Estimates for ideal, clean interfaces

Q: What does estimated r2SCAN+rVV10 give for P6422 TaSi2(10-11) on Pm-3n V3Si(100)?
A: The work of separation is 3.99 J m-2.

Q: What does estimated r2SCAN+rVV10 give for a Fe(110)/YSi(111) stack (remark: this method has passed no lab check, and failed one on pairs that react)?
A: The work of separation is 3.13 J m-2.

Q: What does estimated r2SCAN+rVV10 give for ScB₁₂(111) on a RbLaSe₂(0001) substrate (remark: this method failed a lab check: work of separation)?
A: The work of separation is 0.51 J m-2.

Q: What does estimated r2SCAN+rVV10 give for Cmcm NbB(001) on I41/amd TaBO4(110) (remark: this method failed a lab check: work of separation)?
A: The work of separation is 1.81 J m-2.

Q: What does estimated r2SCAN+rVV10 give for hexagonal C(0001) on a TiW(111) [bcc (111)] substrate?
A: The work of separation is 1.68 J m-2.

Task: estimate the estimated r2SCAN+rVV10 result for LaRh₂(100) on a Hf₅Te₄(110) substrate.
Answer: work of separation 2.27 J m-2

Q: What does estimated r2SCAN+rVV10 give for MoB₂(101̄1) on an AgLaOS(001) substrate (remark: this method failed a lab check: work of separation)?
A: The work of separation is 2.17 J m-2.

Task: estimate the estimated r2SCAN+rVV10 result for ferroelectric orthorhombic HfO₂(100) on a RbGeI₃(100) substrate.
Answer: work of separation 0.49 J m-2